Wherever a method is named below, the value is a machine-learned estimate of what it would give, not a calculation or measurement. Some random noise has been added.

Our ML-predicted HSE06 estimate of the binding energy (cost of moving the two defects far apart, all species neutral) for the first-neighbour pair formed by substitutional Ge on the Ga site and one Mn atom in place of a host Ga atom in wurtzite GaN is 0.47 eV.
Density functional theory with ML-predicted HSE06 puts the binding energy (cost of moving the two defects far apart, all species neutral) for the defect formed when a vacancy on the Zn sublattice captures an interstitial Ag atom in zinc-blende ZnSe at 4.2 eV.
Question: For a defect pair in zinc-blende GaAs with the C_i defect next to one C atom in an interstitial position, what is the pair dissociation energy (energy needed to split the neutral pair into isolated neutral defects) in ML-predicted HSE06? Answer: about 3.02 eV.
Using ML-predicted HSE06, we find that the binding energy (cost of moving the two defects far apart, all species neutral) for monolayer WS2 with an adsorbed Pd atom sitting right next to the Pd adatom is 1.39 eV.
Within ML-predicted HSE06, the neutral-pair binding energy for zircon, ZrSiO4 containing substitutional F on the O site and the O vacancy as nearest neighbours comes to 0.21 eV.
ML-predicted HSE06 puts the neutral-pair binding energy for an empty Al lattice site and a single H atom replacing O on neighbouring sites in LaAlO3 at about 2.2 eV.
According to ML-predicted HSE06, the neutral complex binding energy for a complex of a single Ag interstitial and Mo at a site normally held by Ti at nearest-neighbour separation in tetragonal SrTiO3 equals about 2.3 eV.
As for a single Sc atom replacing Sn and a vacancy left by a missing Sn atom on neighbouring sites in SnO, the neutral-pair binding energy with ML-predicted HSE06 comes out at 0.5 eV.
At the ML-predicted HSE06 level, the binding energy (drop in energy from two distant neutral defects to one neutral pair) for HfO2 (P21/c) with an interstitial F atom sitting right next to a single Cu atom replacing Hf is about 1.02 eV.
Here the binding energy (neutral pair relative to its separate neutral parts, positive if bound) for the nearest-neighbour configuration of the Ge-on-C substitution and a single H interstitial in diamond is given by ML-predicted HSE06 as 0.51 eV.
For the nearest-neighbour configuration of an added W atom on top of the layer and As at a site normally held by Mo in monolayer MoTe2, the association energy (energy released on pairing, with all species neutral) expected from ML-predicted HSE06 is 3.11 eV.
